Learned estimates of DFT results:

ML-r²SCAN predicts that CaCuTl2 [Cmcm] has a shear elastic modulus of 21.0 GPa.
ML-r²SCAN gives LiNiPtSb [#129] a shear elastic modulus of 32.4 GPa.
ML-r2SCAN+rVV10 gives ordered Rb$_{0.5}$K$_{0.5}$CaSb [#99] a shear elastic modulus of 10.2 GPa.
ML-r²SCAN predicts that BaCo$_2$S$_3$ [#6] has a shear elastic modulus of 20.4 GPa.
ML-r2SCAN+rVV10 gives CaH$_2$ (calcium hydride) [#62] a shear elastic modulus of 36.9 GPa.
ML-r²SCAN gives CaCo$_4$In$_2$Zr$_2$ [#12] a shear elastic modulus of 43.4 GPa.
ML-r²SCAN predicts that Ca2Pt4Ge3Si [P-4m2] has a shear elastic modulus of 27.9 GPa.
ML-r²SCAN gives Au$_3$Ca$_6$Ge$_6$TiV$_2$Zn$_3$ [#156] a shear elastic modulus of 39.4 GPa.
ML-r²SCAN gives Sm3Zr2As7H3 [Pmmm] a shear elastic modulus of 50 GPa.
ML-r²SCAN predicts that Co$_5$Ge$_3$La [#63] has a shear elastic modulus of 63 GPa.
ML-r²SCAN gives B$_6$Gd$_4$Mo$_8$O$_{31}$ [#43] a shear elastic modulus of 84 GPa.
ML-r²SCAN gives Au$_5$GaIrPt$_5$ [#44] a shear elastic modulus of 40.6 GPa.